These calculated values have been blurred a little, so none is exact

Crystal & Space group & System & Theory & Remark & Result \\
\hline
sapphire (Al2O3) & - & Mg on Al's site next to Mg on Al's site & approximate HSE06 & - & energy of the 0/-1 transition above the valence band top 0.6 eV \\
wurtzite AlN & - & first-neighbour pair formed by O occupying one N site and a vacancy left by a missing N atom & approximate HSE06 & - & transition level above valence band (0/-1) 4.38 eV \\
HfZrO4 & Pc & Sr in place of one Hf atom, an ordered alloy & approximate HSE06 & the host may rearrange around Sr_Hf(+2); the host may rearrange around Sr_Hf(+1) & energy of the +2/+1 transition above the valence band top 0.57 eV \\
zinc-blende GaAs & - & Mg_Ga substitutional defect with As substituting for Ga as its nearest neighbour & approximate HSE06 & - & (0/-1) level measured from the valence band maximum 1.25 eV \\
monoclinic ZrO2 & - & La_Zr-N_O complex & approximate HSE06 & - & thermodynamic charge transition level (+3/+1) from the valence band 1.51 eV \\
HfO2 & Pca21 & N_O-Y_Hf pair & approximate HSE06 & - & (+1/0) level measured from the valence band maximum 1.76 eV \\
quartz (SiO2) & P3221 & Sn at a site normally held by Si directly beside S on the O sublattice & approximate HSE06 & the host may rearrange around S_O–Sn_Si(-1) & ε(0/-1) above the valence band maximum 6.3 eV \\
3C-SiC & F-43m & C on the Si site beside Al at a Si site & approximate HSE06 & - & ε(0/-1) − E_V 0.77 eV \\